{"compound": "monoclinic Rb2CsP3H6O12", "space_group": "P21", "method": "ML-r²SCAN", "electronic part of the relative permittivity at the r²SCAN level": 2.23}
{"compound": "monoclinic neodymium orthotantalate", "space_group": "C2/c", "method": "ML-HSE06", "high-frequency relative permittivity": 4.07}
{"compound": "monoclinic Li2C2S4", "space_group": "P21/c", "method": "ML-r²SCAN", "high-frequency relative permittivity": 4.49}
{"compound": "monoclinic ordered K0.25Na0.75SrCoH6", "space_group": "C2/c", "method": "ML-r²SCAN", "electronic part of the relative permittivity at the r²SCAN level": 3.70}
{"compound": "orthorhombic ordered Ba0.5Ca0.5SnO3", "space_group": "Pmn21", "method": "ML-r²SCAN", "high-frequency relative permittivity": 4.10}
{"compound": "cubic In3Li4Ge3O12Br", "space_group": "P-43n", "method": "ML-HSE06", "high-frequency relative permittivity": 2.80}
{"compound": "orthorhombic Ca3MoO6 (calcium molybdenum oxide)", "space_group": "P212121", "method": "ML-HSE06", "high-frequency relative permittivity": 3.86}
{"compound": "monoclinic Ti3ScZrLa3Si2O18", "space_group": "P21/c", "method": "ML-HSE06", "high-frequency relative permittivity": 4.08}
{"compound": "orthorhombic HgTa4O11 (mercury tantalum oxide)", "space_group": "Ima2", "method": "ML-r2SCANh", "high-frequency relative permittivity": 5.06}
{"compound": "hexagonal K6MgO4 (potassium magnesium oxide)", "space_group": "P63mc", "method": "ML-HSE06", "high-frequency relative permittivity": 2.77}
{"compound": "tetrahedral lithium iron dioxide", "method": "ML-HSE06, on the structure from r2SCAN+U", "high-frequency relative permittivity": 3.65}
{"compound": "SrMg(AsO4)F", "space_group": "C2/c", "method": "ML-HSE06", "high-frequency relative permittivity": 2.71}
{"compound": "Na16Ga4GeTe12", "space_group": "I23", "method": "ML-r2SCAN and r2SCAN+rVV10", "high-frequency relative permittivity": 5.81}
{"compound": "cubic CaCu3Sn4O12 (calcium copper tin oxide)", "space_group": "Im-3", "method": "ML-HSE06, on the structure from r2SCAN+U", "optical dielectric constant ε∞ calculated with HSE06": 4.28}
{"compound": "orthorhombic Co2Ag3AuO6 (cobalt silver gold oxide)", "space_group": "Pbcm", "method": "ML-HSE06", "high-frequency relative permittivity": 7.47}
{"compound": "monoclinic AcAgC2O6", "space_group": "C2/c", "method": "ML-r²SCAN", "high-frequency relative permittivity": 3.03}